Surrogate-model predictions

* SiO2 [P3221], Cr migration by the interstitial mechanism, α-quartz, charge +1: ML-HSE06 hybrid DFT migration barrier 0.35 eV
* zinc-blende gallium(III) phosphide, S interstitial migration, q = 0: ML-estimated HSE06 hybrid DFT migration barrier 0.94 eV
* TiSi2 [Fddd], O migration by the interstitial mechanism, C54: surrogate r2SCAN meta-GGA migration barrier 1.07 eV
* bixbyite yttrium(III) oxide, P interstitial migration, q = +5: ML-predicted r2SCAN meta-GGA migration barrier 2.98 eV